# A fitted model's guesses for materials that may not exist (not calculations)

We ran ML-r²SCAN+U on rhombohedral iron chromium oxide Fe3CrO6 in R-3 (remark: without LO-TO splitting) and found that its highest optical phonon frequency at Γ is 692 cm^-1.
We ran ML-HSE06 hybrid DFT on rhombohedral yttrium niobium bismuth oxide Y2NbBi6O14 in R3 (remark: without LO-TO splitting) and found that its highest optical phonon frequency at Γ is 716 cm^-1.